Estimated by a model fitted to DFT

| Compound | Case | Method | Kinetic barrier to long-range diffusion [eV] |
|---|---|---|---|
| Nb | Re_Nb-V_Nb pair, bcc | ML-predicted r2SCAN | 1.69 |